Machine-learning estimates, not calculations

{"formula": "m-HfO₂", "case": "copper–fluorine complex (Cuᵢ–F_{O})", "xc": "ML-estimated hybrid DFT (HSE06)", "complex binding energy (positive if bound) for F_{O} (q = +1) + Cuᵢ (q = +2) ⇌ (F_{O}–Cuᵢ) (q = +3) [eV]": -0.42}